Output of a DFT surrogate for materials that may not exist:

Hf3MoB4 [Pm, monoclinic]
functional: ML-r²SCAN
shear modulus: 183 GPa

CrRhVO6 [Pmma, orthorhombic]
functional: ML-r²SCAN
shear modulus: 108 GPa